These calculated values have been blurred a little, so none is exact

monoclinic HfO2 [P2_1/c, No. 14], sulfur dopant on an oxygen site next to an aluminum dopant on a hafnium site | approximate HSE06 (remark: Al_Hf–S_O(+7) has rearranged away from the named sites; the host may rearrange around Al_Hf–S_O(+7); Al_Hf–S_O(+7) may not be converged; the host may rearrange around Al_Hf–S_O(+5); Al_Hf–S_O(+5) may not be converged; a level of Al_Hf–S_O may be missing) | charge-state transition level (5+/7+) under the CBM 5.14 eV
θ-Al2O3 [C2/m, No. 12], Fe_i migration, charge state +3, unpaired electrons: 5 | approximate r2SCAN | energy barrier for migration along [0 1 0] 0.54 eV
wurtzite GaN [P6_3mc, No. 186], diffusion of the B_Ga-V_Ga complex, charge state -3 | approximate r2SCAN | 3D migration barrier 2.04 eV
zircon-type HfSiO4, silicon on the hafnium site next to a fluorine dopant on an oxygen site | approximate HSE06 | charge-state transition level (0/+) referenced to the VBM 4.55 eV